Estimates for ideal, clean interfaces

| compound | functional | remark | result |
|---|---|---|---|
| tetragonal ZrS(001) on top of orthorhombic SiS2(010) | ML-predicted r2SCAN+rVV10 | this method failed a lab check: work of separation | ideal work of separation (W_sep) 0.3 J/m2 |
| tetragonal PrOBr(001) on top of cubic CaTe(100) | ML-predicted r2SCAN+rVV10 | - | ideal work of separation (W_sep) 0.2 J/m2 |
| Pa-3 FeS2(100) on Pnma SrHfO3(010) | ML-predicted r2SCAN+rVV10 | - | ideal work of separation (W_sep) 0.7 J/m2 |
| orthorhombic BaAg2(112) on top of tetragonal MnIr(112) | ML-predicted r2SCAN+rVV10 | - | ideal work of separation (W_sep) 2.3 J/m2 |
| cubic TiW(110) [bcc (110)] on top of tetragonal Ba2PbO4(110) | ML-predicted r2SCAN+rVV10 | this method failed a lab check: work of separation | ideal work of separation (W_sep) 3.7 J/m2 |
| trigonal TiTe2(0001) on top of trigonal NiTe2(0001) | ML-predicted r2SCAN+rVV10 | - | ideal work of separation (W_sep) 0.5 J/m2 |
| Hf(0001) on Sc-terminated ScB2(0001) | ML-predicted r2SCAN+rVV10 | this method has passed no lab check, and failed one on pairs that react | separation work 3.2 J/m2 |
| P4/mmm TaRu(101) on P4/nmm LaOCl(001) | ML-predicted r2SCAN+rVV10 | this method failed a lab check: work of separation | ideal work of separation (W_sep) 0.6 J/m2 |
| Li(110) on Ni2Si(101) | ML-predicted r2SCAN+rVV10 | this method has passed no lab check, and failed one on pairs that react | separation work 2.6 J/m2 |
| R-3m NaYS2(10-14) on Cmcm Sr2Ta2O7(010) | ML-predicted r2SCAN+rVV10 | - | ideal work of separation (W_sep) 0.9 J/m2 |
| Fd-3m LaRu2(110) on P63/mmc Ti2AlN(0001) | ML-predicted r2SCAN+rVV10 | - | ideal work of separation (W_sep) 4.5 J/m2 |
| hexagonal Sc5Si3(10-10) on top of rhombohedral Pd20Te7(01-12) | ML-predicted r2SCAN+rVV10 | - | ideal work of separation (W_sep) 3.4 J/m2 |
| hexagonal NiAs(10-10) on top of trigonal HfS2(0001) | ML-predicted r2SCAN+rVV10 | this method failed a lab check: work of separation | ideal work of separation (W_sep) 0.3 J/m2 |
| TiO2(100) [P42/mnm] on top of trigonal Se(10-10) | ML-predicted r2SCAN+rVV10 | - | ideal work of separation (W_sep) 0.2 J/m2 |
| Ca(001) on Sc2O3(110) | ML-predicted r2SCAN+rVV10 | this method failed a lab check: a work of adhesion's change between two substrates | separation work 1.2 J/m2 |
| pyrochlore Bi2Ru2O7(100) on top of tetragonal Fe2B(211) | ML-predicted r2SCAN+rVV10 | - | ideal work of separation (W_sep) 1.6 J/m2 |